{"formula": "monolayer PdSe2 on Ag(110)", "xc": "ML-r2SCAN+rVV10", "Wad (unrelaxed) [J/m²]": 1.00}